Surrogate-model predictions

Bi on the Si site neighboring vanadium on the Si site in 4H-carborundum was studied in estimated hybrid DFT (HSE06), where its complex binding energy for Bi_{Si}⁻ + vanadium_{Si}⁻ ⇌ (Bi_{Si}–vanadium_{Si})²⁻ (isolated defects minus complex) equals -0.03 eV.

Within surrogate hybrid DFT (HSE06), I on the As site neighboring O on the As site in c-boron monoarsenide is found to have a complex binding energy for Fermi level at the valence band maximum (isolated defects minus complex) of -0.28 eV.

B on Al's site next to interstitial Co in wurtzite AlN (P63mc) was studied in ML-predicted hybrid DFT (HSE06), where its complex binding energy for B_{Al}⁰ + Co_{i}⁻ ⇌ (B_{Al}–Co_{i})⁻ (isolated defects minus complex) equals 1.21 eV.

Ba on the Ga site neighboring In on the Ga site in alpha-gallium mononitride was studied in estimated hybrid DFT (HSE06), where its complex binding energy for Fermi level at the conduction band minimum (isolated defects minus complex) equals -0.04 eV.

Within ML-predicted hybrid DFT (HSE06), a Na interstitial defect neighboring a Na interstitial defect in wurtzite beryllium monoxide is found to have a complex binding energy for neutral pair from neutral constituents (isolated defects minus complex) of 2.47 eV.

Pt on the Si site neighboring a Ge vacancy in zinc-blende Si0.5Ge0.5 (ordered alloy) was studied in estimated hybrid DFT (HSE06), where its complex binding energy for neutral pair from neutral constituents (isolated defects minus complex) equals 2.41 eV.

Sr on Mg's site next to interstitial F in MgO (Fm-3m) was studied in ML-hybrid DFT (HSE06), where its complex binding energy for Fermi level at the conduction band minimum (isolated defects minus complex) equals 0.56 eV.

Ti on the Al site neighboring an Al vacancy in cubic aluminium arsenide was studied in estimated hybrid DFT (HSE06), where its complex binding energy for Ti_{Al}⁰ + V_{Al}²⁻ ⇌ (Ti_{Al}–V_{Al})²⁻ (isolated defects minus complex) equals 0.89 eV.

Cl on the N site neighboring Fe on the B site in boron nitride (F-43m) was studied in ML-predicted hybrid DFT (HSE06), where its complex binding energy for Cl_{N}⁰ + Fe_{B}⁻ ⇌ (Cl_{N}–Fe_{B})⁻ (isolated defects minus complex) equals 2.02 eV.

Within ML-estimated hybrid DFT (HSE06), Ge on Sn's site next to Na on Sn's site in α-SnO (P4/nmm) is found to have a complex binding energy for Fermi level at the valence band maximum (isolated defects minus complex) of 0.08 eV.

Within estimated hybrid DFT (HSE06), Re on Zn's site next to Si on In's site in InGaZnO4 (P2/m) (an ordered alloy) is found to have a complex binding energy for Re_{Zn}²⁺ + Si_{In}⁺ ⇌ (Re_{Zn}–Si_{In})³⁺ (isolated defects minus complex) of -0.39 eV.

Ga on the In site neighboring an In vacancy in bixbyite diindium trioxide was studied in ML-hybrid DFT (HSE06), where its complex binding energy for Fermi level in the middle of the gap (isolated defects minus complex) equals 0.35 eV.